Approximate values from a learned model for real and hypothetical materials (not first-principles results).

K₄CoMo₃O₁₂ in P1̄ by ML-HSE06 → predicted E_gap 4.19 eV
NaPrNb2O7 in Imma by ML-HSE06 (remark: 4f levels left out) → predicted E_gap 3.49 eV
Dy₃MnAlS₇ in P6₃ by ML-HSE06 (remark: 4f levels left out) → predicted E_gap 2.87 eV
Cu₂MgSiSSe₃ in Cm by ML-GW (G₀W₀@r2SCAN) → predicted E_gap 1.94 eV
magnesium carbodiimide in P4₁22 by ML-HSE06 → predicted E_gap 5.24 eV
NaIn(CO₃)₂ in R3̄ by ML-HSE06 → predicted E_gap 5.44 eV
distrontium stannate in P6̄2m by ML-HSE06 → predicted E_gap 4.23 eV
ordered Hg₀.₄₃₇₅Cd₀.₀₆₂₅Zn₀.₅S in P1 by ML-HSE06 → predicted E_gap 1.76 eV
Ba₂NiBiN in P4/mmm by ML-HSE06 → predicted E_gap 0.00 eV
ordered Na₀.₈Li₀.₂F in P3m1 by ML-HSE06 → predicted E_gap 7.69 eV
Cu₃PdGe₁₂O₃₂ in P1̄ by ML-HSE06 → predicted E_gap 1.81 eV
Rb₂CrF₈ in P4̄2m by ML-HSE06 → predicted E_gap 2.19 eV
dysprosium orthoaluminate in P6₃cm by ML-HSE06 (remark: 4f levels left out) → predicted E_gap 5.70 eV
rhodium(VI) oxide in P6₃22 by ML-HSE06 → predicted E_gap 0.00 eV
RbCd₂Cl₅ in Cmcm by ML-HSE06 → predicted E_gap 4.21 eV
MnFe₂TiO₆ in P1̄ by ML-GW (G₀W₀@r2SCAN) → predicted E_gap 1.36 eV
TlGaO3 in C2/c by ML-HSE06 → predicted E_gap 1.82 eV
SrYAlSiO₆ in P2₁/c by ML-HSE06 → predicted E_gap 6.60 eV
Ga₄P₃N₉ in P2₁ by ML-HSE06 → predicted E_gap 4.33 eV
Si₂PdGe in Fmmm by ML-HSE06 → predicted E_gap 0.00 eV
Ru2PoSe in I41/amd by ML-HSE06 → predicted E_gap 0.00 eV
BaSbTe₂Br in P1̄ by ML-HSE06 → predicted E_gap 1.55 eV
Sr₂ErSb₃Te₈Se₃ in P1̄ by ML-HSE06 (remark: 4f levels left out) → predicted E_gap 0.95 eV
BaHfFeAgF₁₁ in P1 by ML-HSE06 → predicted E_gap 2.75 eV
La₇AuSe₂S₂N in Cm by ML-HSE06 → predicted E_gap 0.00 eV
Zn2NiSe6 in P-62m by ML-HSE06 → predicted E_gap 0.00 eV
Ba₃SnO₅ in C2 by ML-HSE06 → predicted E_gap 4.03 eV
MgZr(BO₃)₂ in R3̄ by ML-DD-RSH-CAM with spin-orbit coupling → predicted E_gap 8.39 eV
TiSnBi₂Se₆ in R3 by an ML model of an optimally tuned hybrid with spin-orbit coupling → predicted E_gap 0.71 eV
Si2As3O8 in P63 by ML-HSE06 → predicted E_gap 4.77 eV
Ba₂ZnBi₂ in Cmc2₁ by ML-evGW0 → predicted E_gap 0.51 eV
Mg₇In₂W₄Mo₄N₁₈H₂ in P3̄m1 by ML-HSE06 → predicted E_gap 0.71 eV